Machine-learning estimates, not calculations

Task: estimate the estimated HSE06 result for the 1NN complex of Pd substituting for Si with substitutional Sn on the Si site in silicon.
Answer: binding energy of the complex formed via Pd_Si(+2) + Sn_Si(0) → Pd_Si–Sn_Si(+2) 0.24 eV

Task: estimate the ML-HSE06 result for a nearest-neighbor pair of a V_La vacancy and a C_O substitution in rhombohedral LaAlO3 [R-3c] (remark: shallow levels aren't counted).
Answer: position of the +5/+3 level above the VBM 0.41 eV

Q: What does estimated HSE06 give for Be occupying one C site and a single Fe interstitial on neighbouring sites in diamond?
A: The neutral binding energy is 6.88 eV.

Task: estimate the ML-predicted HSE06 result for a nearest-neighbor pair of a hafnium vacancy and a Te_O substitution in hafnon, HfSiO4.
Answer: energy released by the reaction Te_O(+2) + v_Hf(+1) → Te_O–v_Hf(+3) 7.1 eV

Task: estimate the ML-estimated r2SCAN result for interstitial Fe in the +2 charge state in SiGe (ordered zinc-blende).
Answer: long-range migration barrier 0.7 eV

Task: estimate the ML-predicted HSE06 result for Ba substituting for Hf next to a single Ni interstitial in m-HfO2.
Answer: complex binding energy for total charge -2 0.53 eV

Q: What does ML-predicted DFT-HSE06 give for interstitial vanadium diffusion in rutile O2Sn (+5 charge state)?
A: The migration barrier is 0.67 eV.

Q: What does estimated HSE06 give for a nearest-neighbor pair of Sn substituting for C and a Mn_Si substitution in 3C-SiC [F-43m] (remark: shallow levels aren't counted)?
A: The +1/0 ionization level above the VBM is 1.22 eV.

Q: What does ML-predicted HSE06 give for a single As atom replacing In and substitutional Mo on the In site side by side in cubic In2O3?
A: The binding energy associated with As_In(0) + Mo_In(+2) → As_In–Mo_In(+2) is 0.56 eV.

Q: What does ML-predicted HSE06 give for B on N's site next to Ca on B's site in hexagonal BN?
A: The binding energy (positive if they attract) (B_N(+1) + Ca_B(+1) + h⁺ → B_N–Ca_B(+3)) is 4.32 eV.

Task: estimate the surrogate HSE06 result for Al in place of one Hf atom paired with B replacing a Hf atom in HfZrO4 [Pc] (an ordered alloy).
Answer: complex binding energy, Al_Hf(0) + B_Hf(0) → Al_Hf–B_Hf(0) 1.27 eV

Task: estimate the ML-predicted HSE06 result for Zr in place of one Ga atom beside substitutional S on the As sublattice in cubic GaAs.
Answer: binding energy (positive if they attract) (S_As(+1) + Zr_Ga(+1) → S_As–Zr_Ga(+2)) -0.3 eV

Task: estimate the ML-estimated HSE06 result for the nearest-neighbour configuration of Sn on the Al sublattice and As occupying one N site in wurtzite AlN (remark: shallow levels aren't counted).
Answer: E(+1/-1) − E_VBM 4.29 eV

Q: What does ML-r2SCAN give for the 0 state of S on interstitial sites in ZrO2 [P42/nmc] (tetragonal)?
A: The migration barrier is 0.89 eV.

Task: estimate the ML-HSE06 result for a complex of Cu occupying one Zn site and the Ti-on-Zn substitution at nearest-neighbour separation in wurtzite ZnO (remark: shallow levels aren't counted).
Answer: ε(+2/+1) above the valence band maximum 1.84 eV

Q: What does ML-predicted HSE06 give for P replacing an Al atom next to a Zr_Al substitution in θ-Al2O3 (remark: shallow levels aren't counted)?
A: The transition level above valence band (+1/-1) is 5.15 eV.